# Values estimated by a neural network for known or invented materials (not simulated directly)

## Zr4Cu3Bi2Pt2S12 (space group R3m)
ML-r2SCAN, from the Fermi surface results
mean plasma energy ħω_p: 1.7 eV

## NaSbO3/SrSnO3 interface grown on BiSc0.75In0.25O3(001)
an ML model of a dielectric-dependent hybrid + spin-orbit coupling results
remark: this method failed a lab check
valence band step from the second layer to the first layer: 0.1 eV

## Mn3Pt4Al (space group P4/mmm)
ML-DFT-r2SCAN results
G-modulus: 88 GPa

## a-SiO2–crystalline Hf3WN4 interface
ML-DFT-r2SCAN results
remark: a learned potential made the glass
unrelaxed work of separation: 0.6 J/m²

## Fm-3m CaF2(111) on Pnma GeS(001)
ML-r2SCAN+rVV10 with HSE06 band edges results
valence band step from the substrate to the film: -4.6 eV

## GaSbO3 (space group R-3)
ML-HSE06 with spin-orbit coupling where it matters, over all directions results
effective mass of electrons: 1.0 m₀

## P42/mnm IrO2(100) on P63/mmc BaAgP(10-10)
ML-r2SCAN+rVV10 with HSE06 band edges results
remark: this method failed a lab check
n-type barrier height: 0.8 eV

## Ra9Hg3Bi4Fe8O30 (space group P1)
ML-r2SCAN+U results
hole effective mass: 3 m₀

## AgMg(110) on Ta2O5(100) (B-type pentoxide structure)
ML-r2SCAN+rVV10 with HSE06 band edges results
n-type barrier height: 0.5 eV

## Os (0001) in contact with V-terminated A15-type V3Si (001)
ML-r2SCAN+rVV10 results
remark: this method failed a lab check
interfacial work of separation: 5.2 J/m²

## CuSeO3 (space group Pnma), neutral O vacancy, O-rich
ML-DFT-r2SCAN results
formation enthalpy: 2.2 eV

## CuScSnSe4 (space group Imma)
ML-DFT-r2SCAN results
remark: without LO-TO splitting
maximum zone-center phonon frequency (no LO-TO splitting): 273 cm⁻¹